Estimated by a model fitted to DFT

## zinc-blende ZnSe, Ge_Zn with a neighbouring V_Zn carrying total charge -2
ML-predicted r2SCAN results
rate-limiting migration barrier: 1.6 eV

## HfZrO4 (Pc), Al atom occupying a Hf site paired with a Na interstitial, an ordered alloy
surrogate HSE06 results
binding energy for all-neutral constituents: 5.19 eV

## alpha-quartz SiO2 (P3221), nearest-neighbor pair of a Li interstitial and a C atom occupying a Si site
ML-predicted HSE06 results
energy gain upon C_Si(0) + Li_i(0) → C_Si–Li_i(0): 1.89 eV

## 4H-SiC, Ti_Si substitution next to zinc substituting for silicon
ML-HSE06 results
remark: shallow levels aren't counted
-1/-2 ionization level above the VBM: 1.04 eV

## wurtzite AlN (P63mc), Mg on Al's site next to W on Al's site
surrogate HSE06 results
binding energy associated with Mg_Al(-1) + W_Al(0) → Mg_Al–W_Al(-1): 0.11 eV

## C (Fd-3m), nearest-neighbor pair of interstitial K and a S atom occupying a C site
ML-HSE06 results
remark: shallow levels aren't counted
charge transition level (+2/+1) below the conduction band minimum: 3.1 eV

## θ-Al2O3 (C2/m), Te in place of one O atom beside Lu replacing an Al atom
ML-predicted HSE06 results
remark: shallow levels aren't counted
thermodynamic charge transition level (+3/+2) from the valence band: 0.59 eV

## AlAs, Au_int in charge state +1, zinc-blende
ML-r2SCAN results
diffusion barrier: 0.44 eV

## ferroelectric orthorhombic HfO2, nearest-neighbor pair of Nb at a Hf site and As replacing a Hf atom
ML-predicted HSE06 results
binding energy (positive if they attract) (As_Hf(+1) + Nb_Hf(+1) → As_Hf–Nb_Hf(+2)): 0.22 eV

## TaC, vacancy-mediated K_Ta (V_Ta partner), rock-salt
estimated r2SCAN results
energy barrier for diffusion (excluding formation): 4.48 eV

## diamond cubic Si (Fd-3m), Ag on Si's site next to interstitial vanadium (V, which isn't a vacancy)
ML-predicted HSE results
binding energy for neutral pair from neutral constituents (positive means attraction): 2.04 eV

## monoclinic ZrO2, Al_Zr-Si_Zr complex
ML-predicted HSE06 results
remark: shallow levels aren't counted
position of the -1/-3 level above the VBM: 5.05 eV

## beta-Ga2O3, Ni-on-Ga substitution as a nearest neighbour of Zn at a site normally held by Ga
ML-predicted HSE06 results
E_B (neutral): 0.65 eV

## CaF2 (Fm-3m), Se_F substitutional defect in the first coordination shell of one W atom in place of a host Ca atom
estimated HSE06 results
fixed-charge binding energy (q = -1): 1.3 eV

## InGaZnO4 (P2/m), Ge_Ga-V_O pair, an ordered alloy
ML-estimated HSE06 results
remark: shallow levels aren't counted
+3/+1 ionization level above the VBM: 1.96 eV

## 2H-MoS2 (P63/mmc), one F atom in an interstitial position next to substitutional O on the S site
estimated HSE06 results
complex binding energy with E_F at the conduction band's bottom: 0.34 eV